A fitted model's guesses for materials that may not exist

crystal & space group & case & functional & remark & VBM depth below vacuum [eV] \\
\hline
C$_{15}$H$_{7}$NO$_{3}$ & P2$_{1}$ & (110) surface, from the bulk band edges & ML-r2SCAN+rVV10 & - & 5.7 \\
sodium tetrathiophosphate & Pnma & (010) surface, from the bulk band edges & ML-HSE06 hybrid DFT & - & 5.4 \\
AgHg2GaS4 & Pmn21 & (010) surface, from the bulk band edges & ML-HSE06 hybrid DFT & - & 6.4 \\
InAlSe$_{3}$ & Cc & (010) surface, from the bulk band edges & ML-HSE06 hybrid DFT & - & 6.2 \\
Sr3Ca2Se2S3 & P21 & (11-2) surface, from the bulk band edges & ML-HSE06 hybrid DFT & - & 5.1 \\
B$_{28}$C$_{3}$ & P1 & (001) surface, from the bulk band edges & ML-HSE06 hybrid DFT & - & 5.8 \\
Ca2Cu3(HAsO4)2(AsO4)2 & P21/c & (10-1) surface, from the bulk band edges & ML-r2SCAN+U & - & 7.0 \\
MgTiO3 & R3c & (11-20) surface, from the bulk band edges & ML-r2SCAN meta-GGA & - & 7.6 \\
MnGe$_{2}$Cl$_{6}$ & P2$_{1}$/c & (010) surface, from the bulk band edges & ML-HSE06 hybrid DFT & - & 7.3 \\
CaMn$_{2}$P$_{2}$ & P$\bar{3}$m1 & (10$\bar{1}$1) surface, from the bulk band edges & ML-r2SCAN meta-GGA & - & 3.7 \\
TmCrS$_{3}$ & P6$_{3}$22 & (10$\bar{1}$2) surface, from the bulk band edges & ML-HSE06 hybrid DFT & 4f levels left out & 6.4 \\
Ca(O$_{2}$)$_{3}$ & C2/c & (100) surface, from the bulk band edges & ML-HSE06 hybrid DFT & - & 6.7 \\
La8RuTa7O31N & P3 & (0001) surface, from the bulk band edges & ML-r2SCAN meta-GGA & - & 4.6 \\
cesium tetrathiotungstate & Pnma & (011) surface, from the bulk band edges & ML-HSE06 hybrid DFT & - & 5.8 \\
K$_{2}$SnCl$_{3}$F & Cc & (33$\bar{1}$) surface, from the bulk band edges & ML-HSE06 hybrid DFT & - & 5.7 \\
CrV$_{2}$O$_{4}$ & Imma & (100) surface, from the bulk band edges & ML-HSE06 hybrid DFT & - & 4.4 \\
V$_{2}$SiO$_{5}$ & Fddd & (001) surface, from the bulk band edges & ML-r2SCAN+U & - & 5.5 \\
indium orthotantalate & I4$_{1}$md & (100) surface, from the bulk band edges & ML-HSE06 hybrid DFT & - & 8.5 \\
ordered Ba$_{0.5}$Sr$_{0.5}$CO$_{3}$ & P2$_{1}$/m & (100) surface, from the bulk band edges & ML-HSE06 hybrid DFT & - & 6.8 \\
Sc$_{2}$GeS$_{5}$ & Pmm2 & (010) surface, from the bulk band edges & ML-r2SCAN meta-GGA & - & 6.7 \\
SrAgP & P63/mmc & (10-12) surface, from the bulk band edges & ML-HSE06 hybrid DFT & - & 3.1 \\
ordered Ge$_{0.5}$Si$_{0.5}$O$_{2}$ & P3$_{1}$21 & (01$\bar{1}$2) surface, from the bulk band edges & ML-HSE06 hybrid DFT & - & 9.3 \\
B$_{10}$O$_{9}$N$_{4}$ & P$\bar{6}$ & (10$\bar{1}$0) surface, from the bulk band edges & ML-HSE06 hybrid DFT & - & 8.0 \\
KH$_{4}$B$_{5}$C$_{2}$O$_{8}$ & Pma2 & (110) surface, from the bulk band edges & ML-HSE06 hybrid DFT & - & 7.2 \\
KSbO$_{2}$ & C2/c & (010) surface, from the bulk band edges & ML-HSE06 hybrid DFT & - & 4.3 \\
Y$_{2}$ScN$_{3}$ & Immm & (001) surface, from the bulk band edges & ML-HSE06 hybrid DFT & - & 3.7 \\
CaZnGaAs$_{2}$ & R$\bar{3}$m & (01$\bar{1}$8) surface, from the bulk band edges & ML-HSE06 hybrid DFT & - & 3.7 \\
NiFeGaO4 & P4122 & (110) surface, from the bulk band edges & ML-r2SCAN+U & - & 5.8 \\
VBr2 & P-3m1 & (0001) surface, from the bulk band edges & ML-HSE06 hybrid DFT & - & 6.5 \\
lanthanum pyrosilicate & C2/m & (10$\bar{1}$) surface, from the bulk band edges & ML-r2SCAN meta-GGA & - & 6.3 \\
Zn2CoO4 & I41/amd & (110) surface, from the bulk band edges & ML-r2SCAN+U & - & 6.3 \\
AlSnF$_{5}$ & Immm & (110) surface, from the bulk band edges & ML-HSE06 hybrid DFT & - & 7.5 \\